Estimated by a model fitted to DFT

crystal, theory, remark, interface separation energy [J/m2]
monoclinic Pb2O3(10-1) with a Pu2C3-type Y2C3(110) overlayer, ML-estimated r2SCAN+rVV10, this method failed a lab check: work of separation, 4.53
orthorhombic SrCO3(101) with a cubic PrN(100) overlayer, ML-estimated r2SCAN+rVV10, -, 0.61